ML estimates for possibly hypothetical materials.

formula & symmetry & theory & remark & ω_max(Γ) [cm-1] \\
\hline
CuAu2TaTe4 & P4_2/n & ML-r²SCAN & without LO-TO splitting & 209 \\
Ra2NdRuO6 & C2/m & ML-r²SCAN & without LO-TO splitting & 748 \\